Estimates for ideal, clean interfaces

Formula, Functional, Remark, Ideal work of separation [J/m^2]
lead(001)/N-ended molybdenum mononitride (11−20) stack, ML-estimated r2SCAN+rVV10, "this method has passed no lab check, and failed one on pairs that react", 0.67
Pnma Co2Si(001) on Fm-3m PbTe(100), ML-estimated r2SCAN+rVV10, this method failed a lab check: work of separation, 1.44
iridium(001)/magnesium carbonate (10−14) stack, ML-estimated r2SCAN+rVV10, this method failed a lab check: a work of adhesion's change between two substrates, 0.65
CuAu3(110) deposited on dirhodium phosphide (110), ML-estimated r2SCAN+rVV10, -, 3.16
YGe3(001) deposited on zirconium(0001), ML-estimated r2SCAN+rVV10, -, 3.09
Pnma IrGe(011) on R-3m PdCoO2(0001), ML-estimated r2SCAN+rVV10, -, 3.95
tantalum nitride (10-10) [P-6m2] deposited on vanadium diboride (10-11), ML-estimated r2SCAN+rVV10, -, 2.18
bismuth(0001) deposited on ditungsten carbide (010), ML-estimated r2SCAN+rVV10, -, 1.92
silicon(100) deposited on silicon diselenide (010), ML-estimated r2SCAN+rVV10, -, 0.45
fcc cobalt(111) deposited on Nb5Se4(110), ML-estimated r2SCAN+rVV10, -, 2.25
rhombohedral lanthanum aluminate (01-12) deposited on silver(III) oxide (010), ML-estimated r2SCAN+rVV10, -, 2.11
Sr4As2O(001) deposited on aluminum nitride (10-10), ML-estimated r2SCAN+rVV10, -, 1.92
bcc tungsten(111) deposited on silicon carbide (110) [F-43m], ML-estimated r2SCAN+rVV10, this method failed a lab check: work of separation, 3.76